1. solid solution of iodine in rhodium at a temperature of 600 K: ML-DFT (r2SCAN) Gibbs free energy of grain boundary segregation -1.32 eV
2. tetragonal BrPdAlSi2 in No. 119: ML-DFT (r2SCAN) formation enthalpy -0.28 eV/atom
3. orthorhombic Sn2TaO6 in No. 65, (100) surface plane: ML-DFT (PBEsol) vacuum work function 4.94 eV
4. Ti2Si2SeS in Pmma: ML-DFT (r2SCAN) bulk modulus K 96 GPa
5. amorphous Si0.585B0.064N0.351:H (6 at.% H, 2.424 g/cc): ML-r2SCAN+rVV10 (remark: a learned potential made the glass) Young's modulus of elasticity 144 GPa
6. triclinic ThCrCd2Cu2AsS6 in No. 2, absolute temperature 300 K: ML-DFT (r2SCAN) lattice thermal conductivity without isotope scattering 1.07 W/m·K
7. amorphous As-S (32 at.% S, balance As): ML-r2SCAN+D3 (remark: a learned potential made the glass) estimated bandgap without tail states 1.57 eV
8. rhombohedral LiMnP in No. 166: ML-DFT (r2SCAN) mean κ_lat at 300 K with no phonon–isotope scattering (r2SCAN phonon BTE) 7.3 W/m·K